A machine-learned model estimated all of the following values to approximate the stated functional; they are not calculations or measurements. Some random noise has been added.

Note that the surrogate HSE06 binding energy (energy released when two neutral defects form a neutral pair) for Ta occupying one Ge site in the first coordination shell of one Ag atom in an interstitial position in SiGe, ordered as zinc blende (the real alloy is random) is about 1.4 eV.
Here the neutral binding energy (referenced to the two isolated neutral defects, positive if pairing is favoured) for a single Ni interstitial and a substitutional Mo atom side by side in silicon is given by surrogate HSE06 as 1.42 eV.
The surrogate HSE06 value of the complex binding energy (sum of the two neutral formation energies minus that of the neutral pair) for a defect pair in Si (Fd-3m) with an extra Pd atom between lattice sites next to O occupying one Si site is about 2.57 eV.
Applied to the NGe3V complex in silicon, surrogate HSE06 gives the overall cluster binding energy (all species neutral, positive when more stable than the fully separated parts) as 3.8 eV.
